Tm2SnS (space group I4/m) was studied in ML-r2SCAN+rVV10, where its phonon free energy F_ph(600 K) equals -186 meV/atom.

Within ML-r2SCAN shifted to the HSE06 gap, Y2TaNpO8 (space group Pmmm) is found to have a direct-transition absorption onset at α = 10 × 10⁴ cm⁻¹ of 4.10 eV.

A neutral O monovacancy in Sc2SiO4(CO3) (space group P-1) (O-rich regime) was studied in ML-r²SCAN, where its total magnetic moment change ΔM equals 0.00 μB.

Within ML-r2SCAN+rVV10, ordered SnTe0.2S0.8 (space group C2/m) is found to have an E_coh per atom of 3.62 eV atom⁻¹.

Within ML-r2SCAN+rVV10, a film of Rh(001) on Al-terminated Ta2AlC(0001) (211 MAX type) is found to have an interlayer distance at the interface of 1.87 Å.

Mg4Sb2O9 (space group P-3c1) was studied in ML-HSE, where its below-gap reflectance equals 0.084.

BaSr2CaPt (space group P4/mmm) was studied in ML-r²SCAN, where its daylight transmission at 10 nm thickness equals 49.1 %.

ScInMo2O8 (space group P-3m1) was studied in ML-r2SCAN+U, where its separation between the lowest conduction band and the next one of the same spin equals 0.06 eV.

Within ML-HSE, SrSi4O9 (space group P-6c2) is found to have an atomic volume of 12.0 Å³ per atom.

ordered Zn0.875Cd0.125Te0.0625Se0.4375S0.5 (space group P-1) was studied in ML-r2SCAN shifted to the HSE06 gap, where its estimated blueshift of the absorption onset from the bandgap equals 0.112 eV.

KTeF6 (space group R-3m) was studied in ML-r2SCAN shifted to the HSE06 gap, where its refractive index for 589 nm light polarised normal to the c axis equals 1.50.

Within ML-r²SCAN, Ca4Mn3H14 (space group P-62m) is found to have an energy separation between the two lowest conduction bands of 0.19 eV.

KBi5S8 (space group I4/m) was studied in ML-r²SCAN, where its highest longitudinal-optic mode frequency at the Brillouin zone centre equals 290 cm⁻¹.

Within ML-r²SCAN, Ca3AsP (space group Pnma) (for T = 300 K) is found to have a median mean free path (MFP) of heat-conducting phonons of 7.6 nm.

SrCu4Al2 (space group I4/mcm) was studied in ML-r²SCAN, where its (ρλ)_max (worst transport axis) equals 15.0 ×10⁻¹⁶ Ω m².

LaGa3C3 (space group R3m) was studied in ML-r²SCAN, where its atomic volume equals 14.1 Å³ per atom.

Pb2ZnO2I2 (space group C2/m) was studied in ML-r2SCAN+rVV10, where its estimated direct gap E_g,dir with spin-orbit coupling included equals 2.32 eV.

Within ML-r2SCAN+rVV10 shifted to the HSE06 gap, BeZnTeS (space group I2_12_12_1) is found to have a refractive index at 589 nm for light polarized along c of 2.66.

lithium metaborate (LiBO2) (space group I-42d) was studied in ML-r²SCAN, where its maximum longitudinal piezoelectric stress coefficient equals 0.64 C m⁻².

Within ML-r²SCAN, Ti3Pd4Sb4 (space group I-42m) is found to have a highest polar LO phonon frequency of 260 cm⁻¹.

La2Mg4NiAg (space group Amm2) was studied in ML-r²SCAN, where its ε_2 at 5 eV excluding the intraband (Drude) term equals 4.24.

La2Nb3Al6Pt5Au4 (space group P4/mmm) was studied in ML-r²SCAN, where its density of states at the Fermi level equals 0.476 per eV per atom.

AcInO3 (space group P6_3cm) (for T = 300 K) was studied in ML-r²SCAN, where its phonon frequency below which 50% of the heat is carried equals 41.8 cm⁻¹.

PtCu2Ga2 (space group C2/m) was studied in ML-r²SCAN, where its volume-normalized absorption cross section of a small nanosphere in water (400–700 nm) equals 17.8 μm²/μm³.